Rb₂CrSe₂ (space group Ibam, orthorhombic) was studied in ML-r²SCAN (remark: without LO-TO splitting), where its maximum zone-center phonon frequency (no LO-TO splitting) equals 260 cm⁻¹.

Within ML-HSE06, CuGaAl₄Se₈ (space group P4̄2m, tetragonal) is found to have a high-frequency dielectric constant of 5.9.

TaW₃ (space group Immm, orthorhombic) was studied in ML-r²SCAN, where its compression modulus equals 290 GPa.

Within ML-r2SCAN+rVV10 with HSE06 band edges, Ti₃Al (0001) on BeS (110) (remark: this method failed a lab check) is found to have an electron barrier height of 1.1 eV.

Within ML-r²SCAN, LiUN2 (space group I41/amd) is found to have a static k value of 30.

Within an ML model of a learned potential, amorphous Ta63Mg26Si11 oxynitride with 40% N is found to have a ρ of 6.1 g/cm³.

Within ML-r2SCAN+rVV10, ordered MgTe₀.₈₇₅Se₀.₁₂₅ (space group P6₃/m, hexagonal) is found to have a mean linear CTE at 300 K of 5 ppm/K.

TaB₂ (101̄2) on GaP (110) was studied in ML-r2SCAN+rVV10 with HSE06 band edges (remark: this method failed a lab check), where its electron barrier height equals 1.2 eV.

Within ML-r²SCAN, RbNbH₂SO₃ (space group P2₁/c, monoclinic) is found to have a high-frequency dielectric constant of 3.3.

Within ML-r2SCAN with HSE06's shift, amorphous P60Zr30Al10 oxide (remark: a learned potential made the glass; this method failed a lab check) is found to have an estimated Tauc gap of 5.9 eV.

Within ML-GGA-PBEsol, Sc₂YN₃ (space group Immm, orthorhombic) is found to have a shear modulus μ of 148 GPa.

MgAl₂Se₄ (0001) with a MgGeAs₂ (001) overlayer was studied in ML-r2SCAN+rVV10 (remark: this method failed a lab check), where its work of separation W_sep equals 0.2 J m⁻².

an amorphous SiO₂/HfO₂ gate stack with 75% B–25% Tm oxide dipole layer was studied in ML-r²SCAN (remark: a learned potential made the glass; this method failed a lab check; the HfO2 is largely crystalline), where its ΔV_T equals -0.19 V.

Na₈Sb₂Se (space group Immm, orthorhombic) was studied in ML-r2SCAN+rVV10, where its hole mass equals 0.7 mₑ.

a (102)-oriented NdRe₂Si₂B surface (space group P4/mmm, tetragonal) was studied in an ML model of the study of adsorption in HSE06 (starting from r2SCAN's structures), where its E_ads of CH₃ (HSE06) equals -0.1 eV.

Within ML-r2SCAN+rVV10, glassy Se₀.₆₃S₀.₂₁Ge₀.₁₆ (remark: a learned potential made the glass) is found to have a formation energy per atom of -0.1 eV/atom.

Within ML-r²SCAN, MgAu₉In₂ (space group P4/mmm, tetragonal) is found to have a formation enthalpy of -0.2 eV/atom.

Within ML-r²SCAN, a (114)-oriented Pt₃Ga₂Si₄ surface (space group I4/mmm, tetragonal) is found to have a surface energy of 1.1 J m⁻².

Rb₄Zn₃Cl₁₀ (space group I4/mmm, tetragonal) was studied in ML-r2SCAN+U+rVV10, where its hole mass equals 2.1 mₑ.

a NbNi₃ contact to Si (001), with interfacial Er was studied in ML-r2SCAN with HSE06 band edges (remark: this method failed a lab check; 4f levels left out), where its electron barrier height equals 0.4 eV.

Within ML-r²SCAN, Sc2Mn3V7Ru9Au3 (space group P-1) is found to have a formation enthalpy of -0.3 eV/atom.

Within ML-r2SCAN+U, HfTiVO₆ (space group P4₂nm, tetragonal) (remark: without LO-TO splitting) is found to have a maximum zone-center phonon frequency (no LO-TO splitting) of 820 cm⁻¹.

Within ML-r²SCAN, Rb16Ti6Al3Si10Ir3 (space group Fm-3m) (remark: without LO-TO splitting) is found to have a maximum zone-center phonon frequency (no LO-TO splitting) of 488 cm⁻¹.

Within ML-r2SCAN+rVV10, Li(110) on Ti-ended Ti2GaC(0001) (211 MAX structure) (remark: this method failed a lab check) is found to have a work of separation W_sep of 2.1 J m⁻².

Within ML-r²SCAN, SrMg3(As2O7)2 (space group P21/c) is found to have a compression modulus of 83 GPa.

amorphous As61Sc30Ta9 oxide was studied in ML-HSE06 (remark: a learned potential made the glass), where its estimated E_g (with band tails) equals 4.8 eV.

a (001)-oriented BaOs₂Si₂ surface (space group I4/mmm, tetragonal) was studied in ML-r²SCAN, where its WF equals 1.4 eV.

amorphous Te74Sr26 oxynitride with 34% N was studied in ML-r²SCAN (remark: a learned potential made the glass), where its formation energy per atom equals -1.4 eV/atom.

Within ML-r2SCAN+U, Rb4Ni6O5 (space group P-62c) is found to have a shear modulus μ of 14 GPa.

Within an ML model of a learned potential, glassy Si₀.₄₉Al₀.₃₄La₀.₀₉Ti₀.₀₈O₁.₇₈ is found to have a ρ of 2.8 g/cm³.

ordered Ti₀.₂₅Zr₀.₇₅S₂ (space group P2₁2₁2, orthorhombic) was studied in ML-HSE06, where its high-frequency dielectric constant equals 9.

Within ML-r²SCAN, Zr3Ag2CuAl3 (space group P-62m) is found to have an estimated energy gap of 0.0 eV.